Estimated by a model fitted to DFT

{"compound": "θ-Al2O3", "system": "first-neighbour pair formed by Fe substituting for Al and substitutional Fe on the Al site", "method": "ML-HSE06", "remark": "shallow levels aren't counted", "ε(-1/-2) referenced to the valence band edge [eV]": 4.53}